Surrogate-model predictions

Crystal; Method; Remark; Result
Cmcm BaPd(010) on I4/mmm VNi3(101); ML-r2SCAN+rVV10; -; work of interfacial separation 2.3 J m-2
KBr(100) grown on RbH(100); ML-r2SCAN+rVV10; -; work of interfacial separation 0.2 J m-2
Ni3S2(21-31) grown on Ta2Si(101); ML-r2SCAN+rVV10; -; work of interfacial separation 3 J m-2
GaAs(111)B grown on ZnSe(111)B; ML-r2SCAN+rVV10; -; work of interfacial separation 1.1 J m-2
PdTe2(0001) grown on FeNi3(110); ML-r2SCAN+rVV10; -; work of interfacial separation 2.6 J m-2
TiN(100) grown on Nb2Se(001); ML-r2SCAN+rVV10; -; work of interfacial separation 1.2 J m-2
Ag(100) grown on Sb2Se3(101); ML-r2SCAN+rVV10; this method failed a lab check: work of separation; work of interfacial separation 0.8 J m-2
Hf(0001) on Ta-ended Ta2B(001) (CuAl2 structure); ML-r2SCAN+rVV10; this method has passed no lab check, and failed one on pairs that react; work of separation (WoS) 4.1 J m-2
Mo(111) grown on TaC(100); ML-r2SCAN+rVV10; -; work of interfacial separation 3.1 J m-2
ScB12(111) grown on BaMg2As2(0001); ML-r2SCAN+rVV10; this method failed a lab check: work of separation; work of interfacial separation 1.6 J m-2
HoTl(100) grown on MgSb2O6(001); ML-r2SCAN+rVV10; this method failed a lab check: work of separation; work of interfacial separation 5.3 J m-2
LaOCl(001) grown on InGaP2(001) [zincblende (100)]; ML-r2SCAN+rVV10; -; work of interfacial separation 0.5 J m-2
Im-3m Nb(110) on Fd-3m NdPt2(111); ML-r2SCAN+rVV10; -; work of interfacial separation 3.5 J m-2
Fm-3m HoS(100) on Pbam Bi2Al4O9(010); ML-r2SCAN+rVV10; this method failed a lab check: work of separation; work of interfacial separation 0.8 J m-2
Fm-3m Au(110) on Pm-3m CsAu(100); ML-r2SCAN+rVV10; this method failed a lab check: work of separation; work of interfacial separation 1.5 J m-2
Cu(100) grown on Nb3Ge(100); ML-r2SCAN+rVV10; -; work of interfacial separation 3.7 J m-2
NbSe2(0001) grown on InGaO3(10-10); ML-r2SCAN+rVV10; this method failed a lab check: work of separation; work of interfacial separation 0.4 J m-2
CaGa4O7(100) grown on Ar(111); ML-r2SCAN+rVV10; -; work of interfacial separation 0.2 J m-2
Au(111) grown on ThGe(100); ML-r2SCAN+rVV10; -; work of interfacial separation 2.3 J m-2
BP(110) grown on SrTa2O6(100); ML-r2SCAN+rVV10; -; work of interfacial separation 1.2 J m-2
Ru(10-10) grown on In4Se3(100); ML-r2SCAN+rVV10; this method failed a lab check: work of separation; work of interfacial separation 2.7 J m-2
P63/mmc Ti2GaN(0001) on Fm-3m Na2Se(111); ML-r2SCAN+rVV10; this method failed a lab check: work of separation; work of interfacial separation 1 J m-2
CuAu(101) on RuO2(110) (rutile structure); ML-r2SCAN+rVV10; this method has passed no lab check, and failed one on pairs that react; work of separation (WoS) 1.5 J m-2
VNi3(112) grown on tetragonal YSi2(103); ML-r2SCAN+rVV10; -; work of interfacial separation 3.4 J m-2